Calculated results with some random noise added

alpha-quartz SiO2 (space group P3221), Al on Si's site next to interstitial Li | approximate HSE06 | energy gain upon Al_Si(-1) + Li_i(+1) → Al_Si–Li_i(0): 1.14 eV
sinoite (Si2N2O), C on the N site paired with a vacancy on the N site | approximate HSE06 (remark: C_N–v_N(+1) can rearrange into a lower defect; C_N–v_N can rearrange into a lower defect; v_N can rearrange into a lower defect) | energy lowering upon pairing, C_N(0) + v_N(+1) → C_N–v_N(+1): -0.19 eV
wurtzite ZnO, substitutional Li on the Zn sublattice next to a Li_i interstitial | approximate HSE06 (remark: Li_Zn probably holds its hole too weakly here) | binding energy (positive if they attract) (Li_Zn(-1) + Li_i(+1) → Li_Zn–Li_i(0)): 0.65 eV
corundum (Al2O3), Ge on Al's site next to Ti on Al's site | approximate HSE06 | binding energy of the -1 complex: -0.09 eV
4H-SiC, F_i interstitial beside sulfur at a carbon site | approximate HSE06 | binding energy of the complex formed via S_C(+2) + F_i(-1) → S_C–F_i(+1): 1.74 eV
o-HfO2 (space group Pca21), nearest-neighbor pair of a Zr atom occupying a Hf site and Mg in place of one Hf atom | approximate HSE06 (remark: the host may rearrange around Mg_Hf–Zr_Hf(+1); the host may rearrange around Mg_Hf(+1)) | energy lowering upon pairing, Mg_Hf(+1) + Zr_Hf(0) → Mg_Hf–Zr_Hf(+1): 0.75 eV
β-Ga2O3, C_O substitutional defect and F at a site normally held by O on neighbouring sites | approximate HSE06 (remark: the host may rearrange around C_O–F_O(+3); the host may rearrange around C_O(+2)) | fixed-charge binding energy (q = +3): -0.27 eV
SiGe, ordered as zinc blende (the real alloy is random), nearest-neighbor pair of an extra, interstitial O atom and a Ge vacancy | approximate HSE06 (remark: v_Ge–O_i(-2) can rearrange into a lower defect; the host may rearrange around v_Ge–O_i(-2); v_Ge–O_i can rearrange into a lower defect; v_Ge(-2) can rearrange into a lower defect) | energy released by the reaction v_Ge(-2) + O_i(0) → v_Ge–O_i(-2): 2.32 eV
m-ZrO2, F interstitial in the first coordination shell of a single Ca atom replacing Zr | approximate HSE06 (remark: Ca_Zr–F_i(-1) can rearrange into a lower defect; the host may rearrange around Ca_Zr–F_i(-1); Ca_Zr–F_i can rearrange into a lower defect; the host may rearrange around Ca_Zr(0); the host may rearrange around F_i(0); F_i can rearrange into a lower defect) | binding energy (positive if they attract) (between neutral defects): 0.87 eV
wurtzite GaN (space group P63mc), Ga at an interstitial site and the Mg_Ga substitutional defect on neighbouring sites | approximate HSE06 (remark: Mg_Ga–Ga_i(+2) has rearranged away from the named sites) | binding energy with pair and constituents neutral: 4.21 eV
zinc-blende ZnSe, Li substituting for Zn next to the V_Zn defect | approximate HSE06 (remark: Li_Zn–v_Zn can rearrange into a lower defect) | binding energy of the -1 complex: 0.27 eV
cubic BAs, 1NN complex of the B vacancy with C on the As sublattice | approximate HSE06 | energy gain upon C_As(-1) + v_B(-1) → C_As–v_B(-2): -0.48 eV
silicon, interstitial Cr atom paired with Al on the Si sublattice at nearest-neighbour distance | approximate HSE06 | complex binding energy with E_F at the valence band's top: 0.49 eV
bixbyite Sc2O3, F_O substitutional defect as a nearest neighbour of Zr at a site normally held by Sc | approximate HSE06 | binding energy, neutral complex from neutral partners: 0.73 eV
HfZrO4 (space group Pc), tantalum in place of one hafnium atom beside a carbon atom occupying an oxygen site, an ordered alloy | approximate HSE06 | complex binding energy, C_O(-2) + Ta_Hf(-1) → C_O–Ta_Hf(-3): 0.41 eV
wurtzite BeO, substitutional B on the Be site paired with a single Li atom replacing Be at nearest-neighbour distance | approximate HSE06 | complex binding energy for total charge -2: -0.2 eV
h-BN (space group P63/mmc), complex of a single B atom replacing N and B on the N sublattice at nearest-neighbour separation | approximate HSE06 | binding energy for E_F pinned at the conduction band's bottom: -0.67 eV
2H-WS2 (space group P63/mmc), Cl in place of one S atom paired with Ta on the W site | approximate HSE06 | fixed-charge binding energy for Cl_S(+1) + Ta_W(-1) → Cl_S–Ta_W(0): 1.33 eV
ZrSiO4 (space group I41/amd), F on O's site next to N on O's site | approximate HSE06 (remark: the host may rearrange around F_O–N_O(-2); the host may rearrange around F_O(-1)) | charge-conserving binding energy for F_O(-1) + N_O(-1) → F_O–N_O(-2): -0.34 eV
rhombohedral LaAlO3 (space group R-3c), first-neighbour pair formed by Ca on the La sublattice and Ca substituting for La | approximate HSE06 | fixed-charge binding energy (q = 0): 0.15 eV
InGaZnO4 (space group P2/m), complex of Al at a site normally held by Zn and interstitial O at nearest-neighbour separation, an ordered alloy | approximate HSE06 | binding energy for all-neutral constituents: 0.76 eV
w-AlN, nearest-neighbor pair of Ti in place of one Al atom and substitutional Sc on the Al sublattice | approximate HSE06 | binding energy (positive if they attract) (Fermi level at the conduction band's bottom): 0.42 eV
bixbyite In2O3, vacancy of O next to interstitial H | approximate HSE06 (remark: the atom fills the vacancy) | energy released by the reaction v_O(+1) + H_i(+1) + e⁻ → v_O–H_i(+1): 0.8 eV
zinc-blende AlAs (space group F-43m), first-neighbour pair formed by a single Si atom replacing Al and a vacant Al site | approximate HSE06 (remark: Si_Al–v_Al can rearrange into a lower defect; v_Al can rearrange into a lower defect) | binding energy evaluated at the conduction band's bottom: 1.16 eV